Predictions of a model fitted to DFT for materials that may not exist (not calculations):

compound	theory	remark	ΔEf [eV per atom]
amorphous Zr-Nb-B alloy (15 at.% Nb and 14 at.% B, balance Zr)	ML-DFT (r2SCAN)	a learned potential made the glass	0.00